Learned estimates of DFT results for known or invented materials

Compound & Symmetry & Theory & A^U \\
\hline
Ca2Pd4ZnSi3 & P-4m2 & ML-r²SCAN & 1.07 \\
Mg4ZnIn3 & P4/mmm & ML-r²SCAN & 0.57 \\
Zr5C3S2 & R-3m & ML-r²SCAN & 0.060 \\
Cr$_{15}$Mn$_5$Si$_{12}$N$_2$ & #6 & ML-r²SCAN & 0.135 \\